This document contains no calculations or measurements, only machine-learned estimates of what each named method would give. Some random noise has been added.

Density functional theory with ML-r2SCAN+rVV10 puts the relaxed separation work (lower of the values for leaving the impurity on the film or on the substrate) for a film of Rh(111) on Sr-terminated orthorhombic perovskite-structured SrHfO<sub>3</sub>(101) with F at 3.8 atoms per nm² at the interface (remark: this method failed a lab check: a work of adhesion's change between two substrates) at 1.4 J/m².
With exchange and correlation described by ML-r2SCAN+rVV10, the work of adhesion (energy per area to part the interface into relaxed surfaces, leaving the impurity where the energy is lower) for the Ni(001)/rock salt-structured SrO(001) boundary decorated with Mn at 9.5 atoms per nm² (remark: this method failed a lab check: a work of adhesion's change between two substrates) is 2.03 J/m².
Evaluating the relaxed separation energy per unit area for Sr(111) on anti-CdI2-structured Ta<sub>2</sub>C(01-11) with Ti at 3/4 monolayer coverage trapped beneath the film (remark: this method has passed no lab check, and failed one on pairs that react) with ML-r2SCAN+rVV10 gives about 1.92 J/m².
The predicted interfacial work of separation (both surfaces relaxed, impurity retained by the one that binds it more strongly) for a layer of Ru(0001) on a substrate of ZrO<sub>2</sub>(-111) (baddeleyite type) with 4.5 Cr atoms per square nanometre sandwiched between them (remark: this method failed a lab check: a work of adhesion's change between two substrates), using ML-r2SCAN+rVV10, is about 1.9 J/m².
With the ML-r2SCAN+rVV10 functional, the work of separation for CuZn(110) bonded to TaN(001) (rock salt type) with 12.1 O atoms per square nanometre in between (remark: this method has passed no lab check, and failed one on pairs that react) works out to 1.2 J/m².
ML-r2SCAN meta-GGA predicts the work of adhesion (energy per area to part the interface into relaxed surfaces, leaving the impurity where the energy is lower) for Al<sub>3</sub>Sc(111) on fluorite-structured CaF<sub>2</sub>(111) with B impurities at 9.0e14 cm⁻² between them (remark: not checked against measurements) to be 0.4 J/m².
Using ML-r2SCAN+rVV10, we find that the relaxed work of adhesion for a film of Cr(110) on Ta-terminated TaN(0001) (tungsten carbide type) with a sheet density of 1.3e15 H atoms per cm² at the interface (remark: this method has passed no lab check, and failed one on pairs that react) is 2.93 J/m².
Based on ML-r2SCAN meta-GGA, the relaxed separation work (lower of the values for leaving the impurity on the film or on the substrate) for a film of Ag(111) on B-terminated aluminium diboride-structured TiB<sub>2</sub>(0001) with P at an areal density of 10.8 nm^-2 at the interface (remark: not checked against measurements) is estimated at 0.8 J/m².
Q: What is the ML-r2SCAN meta-GGA relaxed separation work (lower of the values for leaving the impurity on the film or on the substrate) for the Co(0001)/X2 oxyorthosilicate-structured Y<sub>2</sub>SiO<sub>5</sub>(-111) boundary decorated with 1.1e15 S atoms per square centimetre (remark: not checked against measurements)? A: 0.16 J/m².
